MoSSe monolayer (S side down)/Tl(10-10) interface by ML-r²SCAN+rVV10 with HSE06 band edges (remark: this method failed a lab check) → electron barrier height 0.2 eV
Li6Zr2CuTe13 in Ama2 by ML-r²SCAN+rVV10 → modulus of rigidity (G) 13 GPa
Cu3Au(111)/LiYF4(112) (scheelite structure) by ML-r²SCAN+rVV10 (remark: this method failed a lab check) → interfacial cleavage energy 0.4 J/m2
glassy Se49Te27In24 by ML-r²SCAN+rVV10 (remark: a learned potential made the glass) → formation energy per atom (E_form) -0.3 eV atom⁻¹